Values estimated by a neural network for known or invented materials (not first-principles results).

crystal; symmetry; case; theory; remark; result
Ca₂VN₃; C2/c; -; ML-DFT (r2SCAN); -; ε(0) 19.0
La3Sb4Si6; P-3m1; (10-12) surface; ML-DFT (r2SCAN); -; surface energy γ 0.61 J/m^2
Ta2Ni on Cd2SeTe(110); -; -; ML-DFT (r2SCAN); -; interfacial energy γ 0.96 J/m^2
AlZn₄In₂Ga₂; I4/m; -; ML-DFT (r2SCAN); -; compression modulus 63 GPa
IrTe₂–monolayer WSi₂N₄ interface; -; -; ML-r2SCAN+rVV10 with HSE06 band edges; this method failed a lab check; φBn 1.99 eV
Ba2SiS5; P21/c; -; ML-hybrid DFT (HSE06); -; estimated band gap 3.45 eV
Th₇MoO₁₆; P1; -; ML-hybrid DFT (HSE06); -; estimated band gap 2.58 eV
ZrSiTe–monolayer ZrSe₂ interface; -; -; ML-r2SCAN+rVV10; -; unrelaxed W_sep 0.27 J/m^2
Fe3Ti13; Amm2; (001) surface; ML-DFT (r2SCAN); -; surface energy γ 2.01 J/m^2
Ti₆Ni₂N; C2/m; -; ML-DFT (r2SCAN); -; shear modulus G 64 GPa
C2/c Bi₂Se₃O₁₀ (100)/Pm-3m TlCl (100); -; -; ML-r2SCAN+rVV10; this method failed a lab check; work of separation 0.20 J/m^2
Cs₂NiCrS₄; Fddd; temperature: 300; ML-r2SCAN+rVV10; -; r2SCAN-BTE orientationally averaged lattice thermal conductivity at room temperature in the isotopically pure limit 1.32 W/mK